Compound  Method  Remark  Electron barrier [eV]
nitinol on a Ga₂AsSb (001) substrate  ML-r2SCAN with HSE06 band edges  this method failed a lab check  0.01
Pt3Pb on diamond(001)  ML-r2SCAN with HSE06 band edges  this method failed a lab check  4.33
YGa₆ on a gallium arsenide (100) substrate  ML-r2SCAN with HSE06 band edges  this method failed a lab check  0.36
WIr₃ on an AlGaN₂ (000-1) substrate  ML-r2SCAN with HSE06 band edges  this method failed a lab check  2.11